Estimates, from a fitted model

Table. ML-estimated band gap [electron volts].
Nb0.7614V0.0486RuSb | 0.66
Fe2Na3Sb3Te12 | 0.46
Mn1.7Mg0.3Nb4O11 | 2.07
GaBaLiF6 | 8.78
Cs2AgBi0.6Sb0.4Br6 | 2.15
FeSe2Cl6 | 2.55
Ho2Se3 | 2.01
monoclinic CdBiCl0.9Br0.1O2 (space group P21/m, no. 11) | 3.05
MnSiH2O4 | 5.35
orthorhombic CuSbPbSe1.02S1.98 (space group Pmn21, no. 31) | 1.13
Pr2Zr4P4Se4O29 | 5.03
tetragonal MnCl0.04F1.96 (space group P42/mnm, no. 136) | 9.51
ZnTbCsS3 | 3.26
HoTeI | 2.11
SiBiTe | 0.52
SrFeCa2P3O12 | 2.86